Within ML-r2SCAN+rVV10, Br2 Ca1 (Ibam) (temperature: 300) is found to have a mean lattice thermal conductivity with one isotope of each element at 300 K by the Boltzmann equation in r2SCAN of 1.1 W/(m K). an Y3Tl gate electrode on Al2O3 was studied in ML-DFT-r2SCAN (remark: a learned potential made the glass; this method failed a lab check), where its effective work function equals 3.4 eV. Within ML-r2SCAN+rVV10 with HSE06 band edges, CaH2(001) (Pnma) with a BaSnO3(100) (Pm-3m) overlayer is found to have a valence offset (film less substrate) of -1.1 eV. Within ML-HSE06 + SOC, the AlGaSb (Al fraction 0.5625)/Zn0.5Cd0.5Se0.25Te0.75 heterojunction, (110) orientation, at the in-plane lattice constant of In0.5625Ga0.4375Sb (remark: this method failed a lab check) is found to have an electron barrier from the first layer into the second of -0.4 eV.